Neither calculated nor measured, every value below is a machine-learned model's estimate of what the named method would find. Some random noise has been added.

Applied to the Fe-Cu pair (Fe(Al)–Cu(i)) in alpha-aluminum oxide, ML-predicted HSE gives the E_bind (isolated defects minus complex) for neutral defects as 1.84 eV.
The value we adopt for the ML-predicted HSE binding energy (positive if they attract) (between neutral defects) of lanthanum-site gold paired with lanthanum-site zinc in hexagonal lanthanum oxide (P-3m1) is 0.1 eV.
ML-predicted HSE pair binding energy (energy cost of separating the pair) for neutral pair from neutral constituents for a Nb interstitial next to a substitutional Sn impurity at the In site (Nb_i–Sn_In) in CuAu-type In0.5Ga0.5As (ordered alloy phase): about -0.3 eV.
In the ML-predicted HSE description of the Cr–vacancy complex (Crᵢ–V_O) in bixbyite diindium trioxide (Ia-3, No. 206), the binding energy of the complex for neutral defects (positive = bound) is 0.8 eV.
For the E_b (neutral pair from neutral constituents, isolated defects minus complex) for a defect pair of W in an interstitial position and a C-for-O substitution (W(i)–C(O)) in α-quartz germanium dioxide, the ML-predicted HSE value is 4.99 eV.
If ML-predicted HSE is used for Mg on the Sn site adjacent to a Sn monovacancy in rutile stannic oxide, the resulting binding energy (positive if they attract) (between neutral defects) is 0.0 eV.
At the ML-predicted HSE level, the E_bind (positive if bound) for neutral defects for the bismuth-rhenium pair (BiSc–ReSc) in C-type Sc₂O₃ is 1.1 eV.
Within ML-predicted HSE, the pair binding energy (neutral defects, energy released on pairing) for a defect pair of O-site Br and Sn-site Cr (BrO–CrSn) in cassiterite (tin dioxide) comes to 3.1 eV.
According to ML-predicted HSE, the pair binding energy (neutral pair from neutral constituents, positive = bound) for the vacancy–Ge complex (V_Zn–Ge_Zn) in cubic zinc monosulfide equals 4.5 eV.
Entry for Li on the Sn site neighboring Cl on the O site in rutile SnO2 (P42/mnm): ML-predicted HSE binding energy (positive if they attract) (between neutral defects) = 4.6 eV.
Result for a Pt dopant on a Si site paired with Ta in an interstitial position in 4H-silicon carbide (P63mc), ML-predicted HSE level, complex binding energy for neutral defects (> 0 is attractive): 4.95 eV.
Note that the ML-predicted HSE binding energy Eb (energy cost of separating the pair) for neutral defects for a V_Mo-Bi_S pair in 2H-MoS2 (P63/mmc) is about 2.15 eV.
ML-predicted HSE E_b (neutral pair from neutral constituents, positive means attraction) for interstitial Cl adjacent to an Au dopant on a N site in sinoite (disilicon dinitride oxide): about 2.51 eV.
